Estimated by a model fitted to DFT

* film of tetragonal PdHg(110) on cubic ZrRh3(111): ML-r2SCAN+rVV10 ideal work of separation 2.99 J m⁻²
* film of tetragonal HfH2(112) on cubic TaC(100): ML-r2SCAN+rVV10 ideal work of separation 2.81 J m⁻²
* film of chalcopyrite-type CuPN2(101) on cubic CsH(100): ML-r2SCAN+rVV10 ideal work of separation 1.56 J m⁻²
* F-43m BP(100) on Pm-3m SrTiO3(100): ML-r2SCAN+rVV10 ideal work of separation 2.46 J m⁻²
* P-3m1 PtSe2(0001) on P-6m2 GaSe(0001): ML-r2SCAN+rVV10 (remark: this method failed a lab check: work of separation) ideal work of separation 0.33 J m⁻²
* R-3m MoB2(10-14) on R32 Ni3S2(21-31): ML-r2SCAN+rVV10 ideal work of separation 2.02 J m⁻²
* film of fcc Pt(100) on hexagonal CaIn2P2(0001): ML-r2SCAN+rVV10 (remark: this method failed a lab check: work of separation) ideal work of separation 3.27 J m⁻²
* film of rock-salt KI(100) on rhombohedral InF3(10-14): ML-r2SCAN+rVV10 ideal work of separation 0.71 J m⁻²
* Fm-3m Co2MnSi(110) on Pm-3m TmAu(110): ML-r2SCAN+rVV10 ideal work of separation 3.02 J m⁻²
* film of M'-GdTaO4(001) on orthorhombic PdSe2(001): ML-r2SCAN+rVV10 ideal work of separation 0.32 J m⁻²
* film of rhombohedral GeSb2Te4(0001) on zircon-type CaCrO4(100): ML-r2SCAN+rVV10 ideal work of separation 0.32 J m⁻²
* I4/mcm Nb5Si3(100) on Fm-3m HfB12(100): ML-r2SCAN+rVV10 ideal work of separation 4.96 J m⁻²